Estimates, from a fitted model

For each compound: ML-estimated band gap [eV]; ML-estimated formation enthalpy [eV/atom]; ML-estimated melting point [K]; ML-estimated highest phonon frequency [cm^-1]; ML-estimated thermal conductivity κ [W m⁻¹ K⁻¹]
LiCr0.9Ga0.1S2 = 1.50 -1.19 1457 391 2.01
Na0.92Ag0.08YS2 = 3.42 -2.06 1660 286 2.33
Ag$_{1.96}$Cu$_{0.04}$In$_{2}$Se$_{3}$S = 1.45 -0.48 1156 313 0.65
TaLiN$_{2}$ = 1.94 -1.21 1875 711 6.9
AlPS$_{2}$O$_{8}$ = 6.82 -2.04 768 1254 3.21
BaTiN2 = 1.64 -1.48 1951 796 5.4
SrRbF$_{3}$ = 10.25 -3.67 1373 324 2.37
Cu$_{0.45}$Ag$_{0.5}$InTe$_{1.9}$S$_{0.1}$ = 0.90 -0.31 1005 237 1.24
CeP1.8Sb0.2 = 0.77 -1.22 1676 368 1.97
I$_{5}$In$_{3}$Se$_{3}$Sr = 2.19 -0.93 883 228 0.57
CdB$_{4}$ = 1.39 0.00 1770 1112 14.4
ZnCa$_{2}$Sb$_{2}$ = 0.71 -0.86 1354 226 1.44
MnCsAs$_{4}$O$_{12}$ = 3.02 -1.64 1129 984 2.72
InBaB$_{3}$O$_{7}$ = 4.02 -2.71 1466 1429 3.26
Sn$_{3}$N$_{3.8}$S$_{0.2}$ = 1.81 -0.03 1620 766 20.7
Cs$_{2}$ZnGe$_{2.94}$Si$_{0.06}$Se$_{8}$ = 2.29 -0.74 925 366 0.61
BaZr$_{0.8}$Hf$_{0.2}$S$_{3}$ = 1.72 -2.11 1823 433 1.13
C2/m V2S6Pt = 0.48 -0.76 1264 400 12.4
Ga0.68In0.32As0.1Sb0.9 = 0.47 -0.20 882 235 4.56
Ag$_{3}$Eu$_{2}$Sr$_{3}$S$_{3}$Cl$_{9}$ = 2.36 -2.01 1001 316 0.87
CeLiK$_{3}$Br$_{7}$ = 3.34 -2.07 838 239 0.62
CsSnCl$_{2.57}$Br$_{0.43}$ = 2.56 -1.58 648 129 0.62
ScAuS2 = 2.06 -1.34 1597 403 3.50
AgCdAsO3 = 2.66 -1.10 989 714 1.07